ML estimates for materials that may not exist (not first-principles results):

| compound | space group | method | result |
|---|---|---|---|
| CdSb2MoPb2O11 | P2/c | ML-HSE06, on the structure from r2SCAN+U+rVV10 | optical dielectric constant 4.8 |
| Na7Li3NbBi7Te18 | R-3m | ML-HSE06+D3 | optical dielectric constant 14 |
| CaNi7AsP7O28 | P-1 | ML-hybrid DFT (HSE06) | optical dielectric constant 3.2 |
| Sr4Ti14RuO34 | Cc | ML-DFT (r2SCAN) | optical dielectric constant 5.4 |
| Rb2GeTe5 | I4/mcm | ML-hybrid DFT (HSE06) | optical dielectric constant 10 |
| Mg2Sn | Fm-3m | ML-DFT (r2SCAN) | optical dielectric constant 16 |
| Ca4DyO(BO3)3 | Cm | ML-DFT (r2SCAN) | optical dielectric constant 3.0 |
| LaBiO3 | Pm-3m | ML-DFT (r2SCAN) | ion-clamped dielectric constant (r²SCAN) 5.6 |